SnGeSeS (R3m) was studied in ML-r2SCAN, where its shear modulus μ equals 15.1 GPa.

the InAs1−xPx (x = 0.875)–AlAs1−xSbx (x = 0.9375) heterointerface grown on InP(001) was studied in ML-HSE06+SOC (remark: this method failed a lab check), where its hole barrier from the first layer into the second layer equals -0.78 eV.

A neutral O vacancy in Ba3Sc2MoO9 (P-3m1) (O-rich) was studied in ML-r2SCAN, where its formation enthalpy equals 4.70 eV.

Within ML-r2SCAN, Na2CdTiO4 (I-4) is found to have an ε(0) of 6.8.

Within an ML model of the study of adsorption in HSE06+D4 (starting from r2SCAN's structures), a NaDyMgSe3(100) slab (P21/c) is found to have an energy of adsorption of sulfur from D4-corrected HSE06 of 0.43 eV.

Diffusion of interstitial arsenic in Co3SbAs (Pm-3m) (path: the easiest) was studied in ML-r2SCAN on a learned potential's paths, where its migration energy barrier equals 0.73 eV.

The (20-1) surface of SrGeVO5 (C2/c) was studied in ML-r2SCAN, where its γ_surf equals 0.85 J m⁻².

Within ML-r2SCAN, SrYAl10Au2 (P4/mmm) is found to have an ω_p of 4.32 eV.

Sn3As4 (R-3) was studied in ML-r2SCAN (remark: without LO-TO splitting), where its ω_max(Γ) equals 219 cm^-1.

Ag3VS4 (I-42m) was studied in ML-r2SCAN, where its ε(0) equals 11.9.

amorphous Ge0.8Zr0.2O2 on GaN was studied in ML-r2SCAN with hybrid band edges (remark: a learned potential made the glass; this method failed a lab check), where its conduction band discontinuity (insulator relative to the semiconductor) equals 1.26 eV.

Within ML-r2SCAN+rVV10 with HSE06 band edges, a cadmium antisite on the tellurium site (Cd(Te)) in CaCdTe2 (Pmc21) (remark: further charges may be stable) is found to have a trap level E_t − E_v (0/−) of 2.09 eV.

a C4H6AgN3(011) slab (Pna21) was studied in ML-r2SCAN, where its r²SCAN ΔE_ads(H) equals 0.67 eV.

Within ML-r2SCAN, TaNi4Sn (P2/m) is found to have an ω_p of 3.36 eV.

the BaZrxTi1−xO3 (x = 0.25)–YScxLu1−xO3 (x = 0.5) heterointerface grown on PrScO3(001) was studied in an ML model of a dielectric-dependent hybrid+SOC (remark: this method failed a lab check), where its hole barrier from the first layer into the second layer equals -0.22 eV.

Within ML-r2SCAN with hybrid band edges, amorphous Ti1O1.22P0.52 on 4H-SiC (remark: a learned potential made the glass; this method failed a lab check) is found to have a conduction band discontinuity (insulator relative to the semiconductor) of -0.36 eV.